Machine-learning estimates for known or invented materials (not first-principles results):

At the ML-r²SCAN level, Ag3Al4Sr3Sb3Te9S6 (space group P-1) shows a formation energy per atom of -0.9 eV per atom.

At the ML-r²SCAN level, Zr2MgSe4 (space group P2/m) shows a formation energy per atom of -1.5 eV per atom.

At the ML-r2SCAN+rVV10 level, KLiBr2 (space group Cmcm) shows a formation energy per atom of -1.9 eV per atom.

At the ML-r²SCAN level, ZnAg6Sb (space group P4/mmm) shows a formation energy per atom of 0.0 eV per atom.

At the ML-r²SCAN level, Hf2Ra2O5 (space group P4/mmm) shows a formation energy per atom of -3.2 eV per atom.

According to ML-r²SCAN, Nb6Li5KO12 (space group P-3m1) has a formation energy per atom of -2.5 eV per atom.

At the ML-r2SCAN+rVV10 level, SnNi2As (space group P2/m) shows a formation energy per atom of -0.3 eV per atom.

At the ML-r²SCAN level, Ga2Ir4CrMg (space group P4/mmm) shows a formation energy per atom of -0.5 eV per atom.

At the ML-r²SCAN level, ThGa2O5 (space group P21/c) shows a formation energy per atom of -2.8 eV per atom.

According to ML-r2SCAN+rVV10, HfBeSr2S5 (space group Cmc21) has a formation energy per atom of -2.0 eV per atom.

At the ML-r²SCAN level, CeGd2As3PdRh2 (space group I4/m) shows a formation energy per atom of -1.2 eV per atom.

At the ML-HSE06+D3 level, Nb2GeMoC6S10 (space group P-1) shows a formation energy per atom of -0.5 eV per atom.

At the ML-r²SCAN level, GaMnVMg (space group F-43m) shows a formation energy per atom of -0.1 eV per atom.

According to ML-r2SCAN+rVV10, RbHoSe2 (space group P63/mmc) has a formation energy per atom of -2.0 eV per atom.

According to ML-r²SCAN, Pa2MgBa3O9 (space group P-3m1) has a formation energy per atom of -3.5 eV per atom.

At the ML-r2SCAN+rVV10 level, Y2O2S (space group P-1) shows a formation energy per atom of -3.5 eV per atom.